Approximate values from a learned model (not first-principles results)

When a-Ge₅₀Sb₂₃Se₂₇ is calculated with ML-r2SCAN+rVV10 (remark: a learned potential made the glass), the Young's modulus is 42.0 GPa.

We ran ML-r2SCAN+rVV10 on amorphous Se65Sn35 oxide (remark: a learned potential made the glass) and found that its Young's modulus is 49.9 GPa.

When a-Ta₀.₅₁Y₀.₃₉Nb₀.₁O₂.₁₁ is calculated with ML-r2SCAN+rVV10 (remark: a learned potential made the glass), the Young's modulus is 101 GPa.

We ran ML-r2SCAN+rVV10 on a-Sb₆Se₂₈Te₄₇Ti₁₉ (remark: a learned potential made the glass) and found that its Young's modulus is 24.3 GPa.